Machine-learning estimates, not calculations

surrogate DFT-HSE06 gives the Cr_{i}–In_{Hf} complex in o-hafnium dioxide (Pca21) a binding energy (positive if they attract) (In_Hf(-1) + Cr_i(0) → In_Hf–Cr_i(-1)) of 0.23 eV.
estimated DFT-HSE06 gives the H_{i}–Si_{O} complex in monoclinic gallia a binding energy (positive if they attract) (Si_O(-2) + H_i(+1) → Si_O–H_i(-1)) of 1.83 eV.
estimated DFT-HSE06 gives Hf on Al's site next to interstitial Li in α-Al2O3 (R-3c) a binding energy (positive if they attract) (Hf_Al(-1) + Li_i(+1) → Hf_Al–Li_i(0)) of 1.61 eV.
estimated DFT-HSE06 predicts that Zn on B's site next to Zr on B's site in h-BN (P63/mmc) has a binding energy (positive if they attract) (between neutral defects) of 3.53 eV.
ML-DFT-HSE06 gives the Hf_{Zr}–Ca_{Zr} complex in monoclinic zirconium oxide (P21/c) (remark: shallow levels aren't counted) a transition level above valence band (0/-2) of 1.26 eV.
surrogate DFT-HSE06 gives F on O's site next to Nb on Si's site in alpha-quartz SiO2 (P3221) a binding energy (positive if they attract) (between neutral defects) of 2.3 eV.
ML-predicted DFT-HSE06 predicts that manganese at the carbon position adjacent to nitrogen at the carbon position in 4H-carborundum has a binding energy (positive if they attract) (Mn_C(+1) + N_C(+1) → Mn_C–N_C(+2)) of -0.16 eV.
ML-estimated DFT-HSE06 gives the Se_{N}–O_{N} complex in wurtzite aluminium nitride a binding energy (positive if they attract) (between neutral defects) of 1.63 eV.
ML-predicted DFT-r2SCAN gives V_{Cd}-mediated Si_{Cd} diffusion in zinc-blende cadmium(II) telluride (-2 charge state) a migration barrier of 1.71 eV.
estimated DFT-HSE06 predicts that C on Ge's site next to N on O's site in rutile GeO2 (P42/mnm) has a binding energy (positive if they attract) (C_Ge(0) + N_O(+3) → C_Ge–N_O(+3)) of 2.97 eV.
ML-estimated DFT-HSE06 gives the Te_{S}–Be_{Mo} complex in 2H-molybdenum(IV) sulfide (remark: shallow levels aren't counted) a transition level above valence band (-1/-2) of 0.82 eV.
ML-predicted DFT-HSE06 gives B on Zr's site next to a vacancy of Zr in HfZrO4 (Pc) (an ordered alloy) a binding energy (positive if they attract) (B_Zr(-1) + v_Zr(-2) → B_Zr–v_Zr(-3)) of 0.85 eV.
ML-estimated DFT-HSE06 predicts that the vanadium interstitial neighboring a Sn vacancy in tetragonal rutile stannic oxide (remark: shallow levels aren't counted) has a transition level above valence band (+2/+1) of 1.03 eV.
estimated DFT-r2SCAN predicts that V_{Si}-mediated Al_{Si} diffusion in orthorhombic nickel monosilicide has a migration barrier of 1.65 eV.
ML-estimated DFT-HSE06 predicts that the Mn_{i}–I_{O} complex in sinoite (disilicon dinitride oxide) (remark: shallow levels aren't counted) has a transition level above valence band (+1/0) of 4.41 eV.
ML-estimated DFT-HSE06 predicts that the Cr_{i}–Ga_{As} complex in zinc-blende gallium(III) arsenide (remark: shallow levels aren't counted) has a transition level above valence band (0/-1) of 0.99 eV.
estimated DFT-HSE06 predicts that the N_{O}–Mg_{Zn} complex in wurtzite zinc(II) oxide (remark: shallow levels aren't counted) has a transition level above valence band (0/-1) of 1.56 eV.
surrogate DFT-HSE06 gives interstitial Cu next to interstitial Cu in diamond cubic Si (Fd-3m) a binding energy (positive if they attract) (between neutral defects) of 0.63 eV.
surrogate DFT-HSE06 predicts that Pd migration by the interstitial mechanism in YF3 (Pnma) (orthorhombic, charge 0) has a migration barrier of 0.73 eV.
ML-predicted DFT-HSE06 gives the V_{Si}–I_{N} complex in beta-trisilicon tetranitride (P63/m) a binding energy (positive if they attract) (I_N(+2) + v_Si(-1) → I_N–v_Si(+1)) of 5.86 eV.
estimated DFT-HSE06 predicts that the Cl_{O}–B_{Mg} complex in rock-salt magnesia has a binding energy (positive if they attract) (B_Mg(-1) + Cl_O(+1) → B_Mg–Cl_O(0)) of 1.92 eV.
ML-estimated DFT-HSE06 gives the Mn_{i}–Ga_{Si} complex in zinc-blende Si0.5Ge0.5 (alloy with ordered site occupancy) a binding energy (positive if they attract) (Fermi level at mid-gap) of 0.53 eV.
ML-DFT-HSE06 predicts that Be on Ga's site next to Lu on Ga's site in wurtzite GaN (P63mc) (remark: shallow levels aren't counted) has a transition level above valence band (0/-1) of 0.54 eV.